Neural-network predictions for real and hypothetical materials:

We ran ML-r2SCAN on Ba<sub>3</sub>TaZn<sub>2</sub>InGe<sub>2</sub>O<sub>13</sub> (space group I-4m2, no. 119) and found that its ε<sub>∞</sub> is 3.79.
When alpha-Sr<sub>2</sub>P<sub>2</sub>O<sub>7</sub> is calculated with ML-r2SCAN+rVV10, the shear modulus μ is 35.6 GPa.
When the (010) surface of AgCdAlTe3 (space group Cm) is calculated with ML-r2SCAN, the CO adsorption energy using the regularized-restored SCAN (r²SCAN) functional is -0.51 eV.
We ran ML-r2SCAN+rVV10 on CuGa<sub>6</sub>Sb<sub>7</sub>S<sub>8</sub>Cl<sub>24</sub> (space group P-1, no. 2) and found that its m<sub>e</sub>* is 5.7 mₑ.
When N<sub>Se</sub> in Cu<sub>2</sub>CdSiSe<sub>2</sub>S<sub>2</sub> (space group Fmm2, no. 42) is calculated with ML-DD-RSH-CAM (remark: further charges may be stable), the acceptor ionization energy (0/-1) is 1.16 eV.
We ran ML-r2SCAN+rVV10 with HSE06 band edges on Sb on Sn's site in BaCaSn4F12 (space group C2/c) (in the growth that favours it most) (remark: further charges may be stable) and found that its formation energy for E<sub>F</sub> in the middle of the band gap is 0.65 eV.
When the KAgMoS<sub>4</sub> (100) surface (space group I-4, no. 82) is calculated with ML-r2SCAN+rVV10, the specific surface energy is 0.24 J m-2.
We ran ML-r2SCAN+rVV10 on zirconium nitride chloride monolayer in contact with rhodium ditelluride and found that its work of adhesion W<sub>adh</sub> for rigid separation is 0.22 J m-2.
When HfCo<sub>5</sub>Al<sub>4</sub> (space group P4/mmm, no. 123) is calculated with ML-r2SCAN, the Drude plasma frequency is 3.39 eV.
When Sr<sub>2</sub>AgSn<sub>3</sub> (space group Pmm2, no. 25) is calculated with ML-r2SCAN, the Drude plasma frequency is 3.11 eV.
We ran ML-r2SCAN on AlGa<sub>5</sub> (space group I4/mcm, no. 140) and found that its bulk modulus B<sub>0</sub> is 63 GPa.
We ran ML-r2SCAN on DyY<sub>15</sub>O<sub>24</sub> (space group C2, no. 5) and found that its shear modulus μ is 67 GPa.
We ran ML-r2SCAN+rVV10 on C<sub>17</sub>H<sub>14</sub>CuN<sub>5</sub>S (space group P-1, no. 2) and found that its hole effective mass m<sub>p</sub>* is 10.9 mₑ.
We ran ML-r2SCAN on Ti<sub>6</sub>Cr<sub>22</sub>Si<sub>11</sub> (space group P2/m, no. 10) and found that its heat of formation is -0.27 eV/atom.
When Mg<sub>3</sub>Pt (space group C222<sub>1</sub>, no. 20) is calculated with ML-r2SCAN, the estimated E<sub>gap</sub> is 0.00 eV.
We ran ML-r2SCAN+rVV10 on KFe<sub>2</sub>HPo<sub>2</sub> (space group P4/mmm, no. 123) and found that its shear modulus μ is 19.3 GPa.